Output of a DFT surrogate (not first-principles results).

[ML-r2SCAN] tetragonal Ti4Sr3CaO12 in P4/mmm, tetragonal, neutral Ti vacancy defect (v_Ti), titanium-rich environment: E_f = 14.08 eV
[ML-r2SCAN] Zr2PdZn2 in P4/mbm, neutral Zr vacancy, Zr-rich: E_f = 2.95 eV
[ML-r2SCAN+rVV10] monoclinic CuBiSrTe3 in P2_1/m, monoclinic, neutral Te vacancy defect (v_Te), tellurium-rich environment: E_f = 1.94 eV
[ML-r2SCAN] tetragonal Cr3Ti9Se8S3 in I4/m, tetragonal, neutral Se vacancy defect (v_Se), selenium-rich environment: E_f = 3.76 eV
[ML-r2SCAN] TiTe3 in P21/m, neutral Ti vacancy, Ti-rich: E_f = 3.61 eV
[ML-r2SCAN] clathrate-I Na4Si23, neutral Si vacancy defect (v_Si), silicon-rich environment: E_f = 1.51 eV
[ML-r2SCAN] orthorhombic Cu4Ti3Si4 in Immm, orthorhombic, neutral Ti vacancy defect (v_Ti), titanium-rich environment: E_f = 2.37 eV
[ML-r2SCAN+rVV10] orthorhombic PtRb2Se2 in Immm, orthorhombic, neutral Se vacancy defect (v_Se), selenium-rich environment: E_f = 3.18 eV
[ML-r2SCAN+rVV10] rhombohedral IrGd7I12 in R-3, rhombohedral, neutral Ir vacancy defect (v_Ir), iridium-rich environment: E_f = 2.73 eV
[ML-r2SCAN] orthorhombic PdCa2As in Amm2, orthorhombic, neutral Pd vacancy defect (v_Pd), palladium-rich environment: E_f = 1.03 eV
[ML-r2SCAN] tetragonal ZnAgC2 in I-42d, tetragonal, neutral Ag vacancy defect (v_Ag), silver-rich environment: E_f = 0.30 eV
[ML-r2SCAN] orthorhombic IrIn3C4 in Immm, orthorhombic, neutral Ir vacancy defect (v_Ir), iridium-rich environment: E_f = 2.39 eV
[ML-r2SCAN+rVV10] monoclinic Y2P2Se6 in P2_1/c, monoclinic, neutral P vacancy defect (v_P), phosphorus-rich environment: E_f = 1.64 eV
[ML-r2SCAN+rVV10] cubic GaIn7P8 in F-43m, cubic, neutral In vacancy defect (v_In), indium-rich environment: E_f = 4.46 eV
[ML-r2SCAN+U] orthorhombic Ti3Li2La2SrBa2O15 in Pma2, orthorhombic, neutral O vacancy defect (v_O), oxygen-rich environment: E_f = -0.10 eV
[ML-r2SCAN] tetragonal Mg2Sc3Y in P4/mmm, tetragonal, neutral Sc vacancy defect (v_Sc), scandium-rich environment: E_f = 1.52 eV